Estimated by a model fitted to DFT

crystal & system & theory & complex binding energy (B_Al[0] + O_Al[3-] ⇌ (B_Al–O_Al)[3-], energy released on pairing) [eV] \\
\hline
theta-aluminum oxide & O antisite on the Al site paired with a B-on-Al substitution (OAl–BAl) & surrogate HSE06 & 0.71 \\